A fitted model's guesses

Mn3As [I-4] was studied in ML-r2SCAN meta-GGA, where its absorptive part of the interband relative permittivity at 2 eV equals 18.2.
ZrTi2Co [Cmcm, No. 63] was studied in ML-r2SCAN meta-GGA, where its absorptive part of the interband relative permittivity at 2 eV equals 25.5.
dicobalt germanide [I4/mmm, No. 139] was studied in ML-r2SCAN meta-GGA, where its absorptive part of the interband relative permittivity at 2 eV equals 17.6.
Within ML-r2SCAN meta-GGA, SrAu6Ga4 [P-6m2, No. 187] is found to have an absorptive part of the interband relative permittivity at 2 eV of 15.7.
Sc3Ta8In3AgRh9 [Fmm2, No. 42] was studied in ML-r2SCAN meta-GGA, where its absorptive part of the interband relative permittivity at 2 eV equals 24.1.
Within ML-r2SCAN meta-GGA, BaGaSn [P3m1, No. 156] is found to have an absorptive part of the interband relative permittivity at 2 eV of 13.4.
SrScRh2Ga2 [P-3m1, No. 164] was studied in ML-r2SCAN meta-GGA, where its absorptive part of the interband relative permittivity at 2 eV equals 16.9.
IrPt4Ti3 [I4/mmm, No. 139] was studied in ML-r2SCAN meta-GGA, where its absorptive part of the interband relative permittivity at 2 eV equals 29.7.